- TaLaBa2O6 (Fm-3m), temperature: 300: ML-DFT-r2SCAN average LTC at room temperature excluding isotope scattering, from r2SCAN Boltzmann transport calculations 1.7 W/mK
- Co2Zn2As4O11 (I4/mcm): ML-r2SCAN+U formation enthalpy -1.4 eV per atom
- crystalline LaY on Al2O3: ML-DFT-r2SCAN (remark: a learned potential made the glass; this method failed a lab check) WF_eff 3.3 eV
- La4Nb3 (P-3m1): ML-r2SCAN+rVV10 ωp 3.2 eV
- Mg3As2 (magnesium arsenide) (Ia-3), As monovacancy: ML-r2SCAN with HSE06 band edges (remark: further charges may be stable) charge-state transition level (0/-) referenced to the VBM 2.0 eV
- Ag2Pd(SbO4)2 (C2/c), (11-3) surface, from the bulk band edges: ML-DFT-HSE06 VBM depth below vacuum 7.2 eV
- FeSr2O3Cl (P4/nmm), at a temperature of 300 K: ML-r2SCAN+U+rVV10 isotopically pure lattice thermal conductivity 4 W/mK
- BaWO4(112) (I4_1/a)/Si(110) (Fd-3m) interface, coincidence cell 2: ML-r2SCAN+rVV10 (remark: this method failed a lab check) work of separation (WoS) 1.1 J/m²